Neither calculated nor measured, every value below is a machine-learned model's estimate of what the named method would find. Some random noise has been added.

For the S_i defect in the first coordination shell of C occupying one Si site in orthorhombic Si2N2O, we find the surrogate HSE06 neutral-state binding energy to be about 2.4 eV.
At the surrogate r2SCAN level, the work of separation for the Ni(111)/spinel-type MgGa2O4(001) junction incorporating Cl at 12.3 atoms per nm² (remark: not checked against measurements) is 0.0 J/m2.
Question: For the nearest-neighbour configuration of one Ni atom in an interstitial position and the Ag interstitial in Si (remark: all defects neutral), what is the pair binding energy in surrogate HSE06? Answer: 0.6 eV.
We report the surrogate HSE06 binding energy (neutral pair relative to its separate neutral parts, positive if bound) for a complex of Cr at a site normally held by Ge and the Cd-on-Ge substitution at nearest-neighbour separation in SiGe, ordered as zinc blende (the real alloy is random) as 0.6 eV.
The surrogate HSE06 data give the overall binding energy for a single ZnSe2V defect in Ge (Fd-3m) (remark: all defects neutral) as 5.6 eV.
Surrogate r2SCAN | the VIr3/Ge(001) interface with the W_i defect (remark: an idealized interface) | interface segregation energy (lowest-energy interface site minus semiconductor bulk site) | about -3.04 eV
For the Cu(111)-on-X1 oxyorthosilicate-type La2SiO5(100) interface carrying 1/4 ML of B (remark: this method failed a lab check: a work of adhesion's change between two substrates), the film-substrate work of separation (including relaxation, with the impurity remaining on the surface where it is more stable) expected from surrogate r2SCAN+rVV10 is 1.44 J/m2.
For reference, the surrogate HSE06 complex binding energy (sum of the two neutral formation energies minus that of the neutral pair) for the Te-on-Se substitution next to the Hf_i defect in WSe2 (P63/mmc) is 0.1 eV.
According to surrogate HSE06, the defect-pair binding energy for an adsorbed Co atom in the first coordination shell of the H adatom in monolayer MoS2 (remark: all defects neutral) equals about 2.09 eV.
The surrogate HSE06 result for the incremental binding energy (separate cluster and interstitial minus the combined complex, all neutral) of a cluster of three Mg substituted next to a vacancy in Ge after capturing one Pt atom in an interstitial position is about 2.4 eV.
Based on surrogate r2SCAN, the energy of segregation (dopant at the optimal interface site minus dopant in the semiconductor) for an interstitial Co atom at the boundary between Ge(110) and a film of V3Ge (relaxed from COD 1538974) (remark: an idealized interface) is estimated at -2.9 eV.
The surrogate HSE06 number for the pair binding energy (energy of the isolated neutral defects minus that of the neutral pair) of the Al interstitial immediately neighbouring vanadium at a site normally held by Ga in InGaZnO4 (P2/m) is about -0.9 eV.
The entry for Si (Fd-3m) containing Cu on the Si sublattice and Na at an interstitial site as nearest neighbours records the surrogate HSE06 association energy (energy released on pairing, with all species neutral) as 1.5 eV.
Evaluating the incremental binding energy (separate cluster and interstitial minus the combined complex, all neutral) for Si (Fd-3m) containing Pd at an interstitial site attached to a vacancy whose nearest neighbours include one Bi with surrogate HSE06 gives 2.7 eV.
If you need the neutral-pair binding energy for the first-neighbour pair formed by Te occupying one Si site and As occupying one Si site in Si (Fd-3m), surrogate HSE06 gives 0.40 eV.
Property: binding energy (cost of moving the two defects far apart, all species neutral); system: an extra Mn atom between lattice sites immediately neighbouring Sb at a site normally held by Se in ZnSe; surrogate HSE06 value: about 2.1 eV.
Result for Sb occupying one Si site at the amorphous In0.8Nb0.2O1.7/Si(001) interface (remark: an idealized interface; a learned potential made the glass), surrogate r2SCAN level, interface segregation energy (referenced to the dopant inside the semiconductor, negative if the best interface site attracts it): about -0.8 eV.
